RbNd0.94Y0.06Te4's room-temperature ML-estimated thermal conductivity is 0.58 W/(m K).

Datasheet — Hg(HoSe2)2
ML-estimated thermal conductivity κ ........ 0.0157 W/(cm K)

Te2PtF12 (ML-estimated thermal conductivity κ: 5.8 W/(m K))

Ba4YB3O10 (room temperature) — ML-estimated thermal conductivity: 1.33 W m⁻¹ K⁻¹

Ni0.98Si0.02 — ML-estimated room-temperature thermal conductivity: 82 W/(m K)

Per our discussion, Si3Sn2Ge5 has an ML-estimated thermal conductivity of 7.8 W/(m K).

Properties of GeZn2
ML-estimated thermal conductivity: 25 W/(m K)

// Sb3BrO4: ML-estimated coefficient of thermal conductivity is 1.92 W/(m K)

CsK2I3? ML-estimated thermal conductivity λ is 0.71 W/(m K).

ZnGa2P2H2O10 has an ML-estimated coefficient of thermal conductivity that is 1.63 W m⁻¹ K⁻¹.

-- ML-estimated thermal conductivity of Gd4Si3O12 is 2.41 W/(m K)

Ge0.79Sn0.21 (Fd-3m) displays an ML-estimated thermal conductivity of 14 W/(m K).